Estimated by a model fitted to DFT

| formula | method | remark | work of separation [J/m²] |
|---|---|---|---|
| ferroelectric orthorhombic HfO2(100) with an orthorhombic inverse perovskite Sr3SiO(010) overlayer | estimated r2SCAN+rVV10 | - | 1.49 |
| rutile-type IrO2(101) with a hexagonal Zr(0001) overlayer | estimated r2SCAN+rVV10 | - | 6.47 |
| Ni(111) on YTaO4(−111) (M′-fergusonite structure) | estimated r2SCAN+rVV10 | this method failed a lab check: a work of adhesion's change between two substrates | 1.29 |
| orthorhombic HfSi(001) with an orthorhombic YSi(111) overlayer | estimated r2SCAN+rVV10 | - | 2.13 |
| bct In(001) with a NiAs-type RhTe(10-10) overlayer | estimated r2SCAN+rVV10 | - | 1.25 |
| B2 NdHg(111) with a CaCu5-type ThIr5(0001) overlayer | estimated r2SCAN+rVV10 | - | 4.54 |
| P-421m AgYTe2(101) on P4/nmm LaOF(101) | estimated r2SCAN+rVV10 | - | 0.78 |
| Fd-3m LaMg2(100) on Fdd2 Y3Ge5(001) | estimated r2SCAN+rVV10 | - | 2.17 |
| CoAl(110) coating on TaN-terminated Ta2N(−12−11) | estimated r2SCAN+rVV10 | this method has passed no lab check, and failed one on pairs that react | 3.93 |
| orthorhombic Zr3AlN(021) with a monoclinic Ta2Te3(20-1) overlayer | estimated r2SCAN+rVV10 | - | 1.59 |
| hexagonal close-packed Lu(10-11) with a cubic CoSi(100) overlayer | estimated r2SCAN+rVV10 | - | 3.79 |
| monoclinic InNbO4(010) with a hexagonal GaN(10-10) overlayer | estimated r2SCAN+rVV10 | - | 2.03 |